Estimated by a model fitted to DFT

| compound | theory | remark | result |
|---|---|---|---|
| SrCl2 (111)/CoCr2O4 (100) stack | estimated r²SCAN+rVV10 | - | ideal work of separation (W_sep) 1.04 J/m² |
| RbTmS2 (10-14)/RbYS2 (10-14) stack | estimated r²SCAN+rVV10 | - | ideal work of separation (W_sep) 1.05 J/m² |
| CaMg2N2 (10-11)/MgMoO4 (110) stack | estimated r²SCAN+rVV10 | - | ideal work of separation (W_sep) 0.94 J/m² |
| ThN (100)/CsCl (100) stack | estimated r²SCAN+rVV10 | this method failed a lab check: work of separation | ideal work of separation (W_sep) 0.52 J/m² |
| Pt3Ge (101)/Pd (100) stack | estimated r²SCAN+rVV10 | - | ideal work of separation (W_sep) 3.47 J/m² |
| Hf (0001)/PdGa (110) stack | estimated r²SCAN+rVV10 | - | ideal work of separation (W_sep) 3.6 J/m² |
| NbP (103)/Ta2B (101) stack | estimated r²SCAN+rVV10 | - | ideal work of separation (W_sep) 3.9 J/m² |
| Nb3Sn (110)/fcc Co (110) stack | estimated r²SCAN+rVV10 | - | ideal work of separation (W_sep) 4.53 J/m² |
| monoclinic Al2O3 (100)/PtP2 (100) stack | estimated r²SCAN+rVV10 | - | ideal work of separation (W_sep) 0.4 J/m² |
| TiRe (100)/Nb2C (100) stack | estimated r²SCAN+rVV10 | - | ideal work of separation (W_sep) 5.62 J/m² |
| cubic ZnS (110)/K2PdCl6 (110) stack | estimated r²SCAN+rVV10 | - | ideal work of separation (W_sep) 0.21 J/m² |
| YAg (110)/CoGe (001) stack | estimated r²SCAN+rVV10 | - | ideal work of separation (W_sep) 3.25 J/m² |
| InNbO4 (110)/CuGaS2 (110) stack | estimated r²SCAN+rVV10 | - | ideal work of separation (W_sep) 1.13 J/m² |
| Pm-3m Ti3AlN(110) on Fm-3m GeTe(110) | estimated r²SCAN+rVV10 | this method failed a lab check: work of separation | ideal work of separation (W_sep) 3.4 J/m² |
| P21/c Co2Al9(001) on Cmcm NiB(010) | estimated r²SCAN+rVV10 | - | ideal work of separation (W_sep) 3.18 J/m² |
| Pnma PdSi(101) on P21/c NdPO4(010) | estimated r²SCAN+rVV10 | this method failed a lab check: work of separation | ideal work of separation (W_sep) 0.52 J/m² |
| Be (0001) coating on MoO2 (−101) (tugarinovite type) | estimated r²SCAN+rVV10 | this method has passed no lab check, and failed one on pairs that react | separation work 2.79 J/m² |
| Ir3Ge7 (110)/Rb2Te (110) stack | estimated r²SCAN+rVV10 | this method failed a lab check: work of separation | ideal work of separation (W_sep) 0.78 J/m² |
| Er (10-10)/YGe3 (010) stack | estimated r²SCAN+rVV10 | - | ideal work of separation (W_sep) 3.36 J/m² |
| SmRh (110)/Ni3C (01-12) stack | estimated r²SCAN+rVV10 | - | ideal work of separation (W_sep) 3.47 J/m² |
| P21/c MoO2(10-1) on Pm-3m ErMg(110) | estimated r²SCAN+rVV10 | - | ideal work of separation (W_sep) 3.63 J/m² |
| IrGe4 (10-11)/CuAlS2 (110) stack | estimated r²SCAN+rVV10 | this method failed a lab check: work of separation | ideal work of separation (W_sep) 0.7 J/m² |
| Sb2TeSe2 (0001)/CaSb2O6 (10-11) stack | estimated r²SCAN+rVV10 | - | ideal work of separation (W_sep) 0.31 J/m² |
| YPt2 (110)/RbLaSe2 (11-20) stack | estimated r²SCAN+rVV10 | this method failed a lab check: work of separation | ideal work of separation (W_sep) 1.14 J/m² |
| Lu (0001)/TbZn (110) stack | estimated r²SCAN+rVV10 | - | ideal work of separation (W_sep) 2.41 J/m² |
| W(110) on TiSi2(010) (C49 structure) | estimated r²SCAN+rVV10 | this method has passed no lab check, and failed one on pairs that react | separation work 5.18 J/m² |
| AlSb (110)/CaCrO4 (100) stack | estimated r²SCAN+rVV10 | - | ideal work of separation (W_sep) 0.94 J/m² |
| tetragonal BaTiO3 (110)/CuGaSe2 (110) stack | estimated r²SCAN+rVV10 | - | ideal work of separation (W_sep) 1.11 J/m² |
| ZrRu (111)/InP (111)A stack | estimated r²SCAN+rVV10 | this method failed a lab check: work of separation | ideal work of separation (W_sep) 3.38 J/m² |
| Be (0001)/monoclinic BiVO4 (110) stack | estimated r²SCAN+rVV10 | this method failed a lab check: work of separation | ideal work of separation (W_sep) 0.96 J/m² |
| K (110)/YH2 (110) stack | estimated r²SCAN+rVV10 | - | ideal work of separation (W_sep) 0.61 J/m² |
| Zr (0001) coating on TiSi2 (111) (C54 structure) | estimated r²SCAN+rVV10 | this method has passed no lab check, and failed one on pairs that react | separation work 3.71 J/m² |